Approximate values from a learned model (not first-principles results).

## CaMg3Ni8 [R3m, No. 160]
ML-DFT (r2SCAN) results
Im(ε) at 633 nm: 16.4

## LaNi2B2Pd [I4/mmm]
ML-DFT (r2SCAN) results
Im(ε) at 633 nm: 18.0

## Ti3Au4Zn2 [C2/m, No. 12]
ML-DFT (r2SCAN) results
Im(ε) at 633 nm: 21.7

## Ge4Sb5 [C2/m, No. 12]
ML-r2SCAN+rVV10 results
Im(ε) at 633 nm: 26.2